Rb4Si5O12 [C2/c] by ML-r2SCAN meta-GGA → ΔE(VB1–VB2) 0.00 eV
AgCuSb2Te2S2 [Pm] by ML-r2SCAN meta-GGA → ΔE(VB1–VB2) 0.26 eV
Na8ScIn7Cl32 [Pbcn] by ML-r2SCAN+rVV10 → ΔE(VB1–VB2) 0.00 eV
YZnSbO [R-3m] by ML-r2SCAN meta-GGA → ΔE(VB1–VB2) 0.00 eV
MnCd17Br32Cl2 [P63/mmc] by ML-r2SCAN+rVV10 → ΔE(VB1–VB2) 0.00 eV
TlPbSeBr [Fdd2] by ML-r2SCAN+rVV10 → ΔE(VB1–VB2) 0.69 eV
H10PbC10O5 [Pmc2_1] by ML-r2SCAN+rVV10 → ΔE(VB1–VB2) 0.01 eV
C12H18CdN10O10As2 [P-1] by ML-r2SCAN+rVV10 → ΔE(VB1–VB2) 0.03 eV
Mg4Ti2H4Cl2O17 [P2_1/c] by ML-r2SCAN+rVV10 → ΔE(VB1–VB2) 0.00 eV
KScP2Se2S5 [C2] by ML-r2SCAN+rVV10 → ΔE(VB1–VB2) 0.11 eV
AsPAt5Br5 [C2] by ML-r2SCAN+rVV10 → ΔE(VB1–VB2) 0.12 eV
B32H16I2N8Pb [P-1] by ML-r2SCAN+rVV10 → ΔE(VB1–VB2) 0.09 eV
CsBiBa2F8 [I4/mmm] by ML-r2SCAN meta-GGA → ΔE(VB1–VB2) 1.25 eV
Cs4MgAs2S8 [P-1] by ML-r2SCAN+rVV10 → ΔE(VB1–VB2) 0.01 eV
BiTl2GaS6 [C2/c] by ML-r2SCAN+rVV10 → ΔE(VB1–VB2) 0.03 eV
Ca4MgC2N6 [Fddd] by ML-r2SCAN meta-GGA → ΔE(VB1–VB2) 0.01 eV
CsHSi2O5 [Pnma] by ML-r2SCAN meta-GGA → ΔE(VB1–VB2) 0.00 eV
Eu7SiH6I4 [Fmmm] by ML-r2SCAN+rVV10 → ΔE(VB1–VB2) 0.01 eV
Tl4Ge5O12 [P1] by ML-r2SCAN meta-GGA → ΔE(VB1–VB2) 0.15 eV
Cd4GeSe6 [Cc] by ML-r2SCAN meta-GGA → ΔE(VB1–VB2) 0.01 eV
Cs3CdCl5 [I4/mcm] by ML-r2SCAN+rVV10 → ΔE(VB1–VB2) 0.00 eV
AlGa7Si8Te8 [I-43m] by ML-r2SCAN+rVV10 → ΔE(VB1–VB2) 0.00 eV
CsBr(PO4)2 [P-3] by ML-r2SCAN meta-GGA → ΔE(VB1–VB2) 0.08 eV
BaSn2S3 [C2/c] by ML-r2SCAN+rVV10 → ΔE(VB1–VB2) 0.21 eV